Estimates, from a fitted model

# ML-estimated shear modulus [GPa]; ML-estimated bulk modulus [GPa]; ML-estimated Debye temperature Θ_D [kelvins]; ML-estimated thermal conductivity k [W m⁻¹ K⁻¹]
SrLiF3: 47.1, 79, 470, 3.51
Ca0.97Ba0.03O: 76, 110, 613, 13.1
Tl2Ga3CuSe6: 17.3, 35.0, 189, 0.62
BaS0.95Te0.05: 25.7, 46.5, 236, 3.48
GeTe0.94S0.06 [R3m]: 20.3, 36.2, 213, 1.38
Mn3Sm2(SiS4)3: 28.4, 58, 309, 1.17
Ni3.04Al0.8712Ga0.0088Cl0.08: 77, 174, 462, 23.0
Ba2H2O5Si: 27.0, 60, 314, 1.77